Estimated by a model fitted to DFT

ML-estimated r2SCAN+rVV10 gives Fm-3m Na2Te(111) on R-3m Sb2Te3(0001) a work of interfacial separation of 0.27 J/m2.

ML-estimated r2SCAN+rVV10 gives Ti₃Al(0001) [P6₃/mmc] on a TlI(010) [Cmcm] substrate (remark: this method failed a lab check: work of separation) a work of interfacial separation of 1.38 J/m2.

ML-estimated r2SCAN+rVV10 gives ScPd₃(110) [Pm-3m] on a Zr₃Te(100) [I-4] substrate a work of interfacial separation of 3.63 J/m2.

ML-estimated r2SCAN+rVV10 gives SnO(001) [P4/nmm] on a NaTmS₂(10-14) [R-3m] substrate a work of interfacial separation of 0.47 J/m2.